{"formula": "PrNbO4(22-1)/BeTe(100) stack", "xc": "ML-r2SCAN+rVV10 with HSE06 band edges", "remark": "4f levels left out", "VBO (film − the substrate) [eV]": -3.84}
{"formula": "Sn(100) on Mo2N(001) (anti-anatase structure)", "xc": "ML-r2SCAN+rVV10", "remark": "this method failed a lab check", "work of separation [J m-2]": 2.09}
{"formula": "CoSn4", "sg": "P3_121", "xc": "ML-DFT-r2SCAN", "shear modulus of elasticity [GPa]": 39.2}
{"formula": "PdS2I6", "sg": "P-1", "xc": "ML-G0W0 with spin-orbit coupling", "predicted electronic band gap [eV]": 1.70}